Compound & Space group & Case & Theory & Result \\
\hline
tetragonal nickel orthotitanate & P4/mbm & (310) face, from the bulk band edges & ML-hybrid DFT (HSE06) & valence band maximum below the vacuum level 6.86 eV \\
orthorhombic LiTlPbO₄ (lithium thallium lead oxide) & Imma & - & ML-r2SCANh & estimated band gap E_g 1.92 eV \\